NiSr2Ca in Cmcm by ML-DFT (r2SCAN) → interband contribution to ε2 at 1.25 eV 22.3
VPtAl2 in P4/mmm by ML-DFT (r2SCAN) → −ε1/ε2 at 633 nm 0.02